Estimates for ideal, clean interfaces

P63/mmc Ti2GaC(10-10) on P42/mnm TiO2(110)
functional: ML-predicted r2SCAN+rVV10
remark: this method failed a lab check: work of separation
work of separation: 1.9 J/m²

film of LiTl (110) on CuBS2 (103)
functional: ML-predicted r2SCAN+rVV10
remark: this method failed a lab check: work of separation
work of separation: 1 J/m²

I41md TaAs(103) on P4/mmm FePt(001)
functional: ML-predicted r2SCAN+rVV10
work of separation: 3.7 J/m²

film of Ta3S2 (010) on RbNdSe2 (10-14)
functional: ML-predicted r2SCAN+rVV10
remark: this method failed a lab check: work of separation
work of separation: 0.4 J/m²

film of ZrN (100) on Fe2B (001)
functional: ML-predicted r2SCAN+rVV10
work of separation: 2.7 J/m²

R-3m LiPb(11-20) on R3m GeTe(11-20)
functional: ML-predicted r2SCAN+rVV10
remark: this method failed a lab check: work of separation
work of separation: 0.6 J/m²

film of LaCd (100) on Y3TaO7 (010)
functional: ML-predicted r2SCAN+rVV10
remark: this method failed a lab check: work of separation
work of separation: 1.4 J/m²

film of ZnRh2O4 (110) on RbHoSe2 (10-14)
functional: ML-predicted r2SCAN+rVV10
work of separation: 1.4 J/m²

film of V5Si3 (100) on FeF2 (001)
functional: ML-predicted r2SCAN+rVV10
remark: this method failed a lab check: work of separation
work of separation: 2.7 J/m²

film of Pt2Si (100) on YB2 (10-11)
functional: ML-predicted r2SCAN+rVV10
work of separation: 3 J/m²

film of CoCr2O4 (100) on SrS2 (001)
functional: ML-predicted r2SCAN+rVV10
work of separation: 2.1 J/m²

film of HfH2 (101) on BaH2 (100)
functional: ML-predicted r2SCAN+rVV10
remark: this method failed a lab check: work of separation
work of separation: 1.2 J/m²

film of Fe3Al (100) on NbIr3 (100)
functional: ML-predicted r2SCAN+rVV10
work of separation: 6.6 J/m²

film of TiAl3 (001) on Cu3Au (111)
functional: ML-predicted r2SCAN+rVV10
work of separation: 3.3 J/m²

film of ThOSe (001) on BaO (100)
functional: ML-predicted r2SCAN+rVV10
work of separation: 0.4 J/m²

film of Pt2Si (101) on Ti5Te4 (100)
functional: ML-predicted r2SCAN+rVV10
work of separation: 1 J/m²